Machine-learning estimates, not calculations

Within ML-r2SCAN+rVV10, the Tc(10-10)/Na(110) interface is found to have an interface separation energy of 1.5 J/m².
the YB6(110)/ScRh3(100) interface was studied in ML-r2SCAN+rVV10, where its interface separation energy equals 4.7 J/m².
Within ML-r2SCAN+rVV10, the Hf2Ge(112)/Ag3Sn(100) interface is found to have an interface separation energy of 2.6 J/m².
Within ML-r2SCAN+rVV10, the NbGe2(10-10)/BaNbO3(100) interface is found to have an interface separation energy of 2.1 J/m².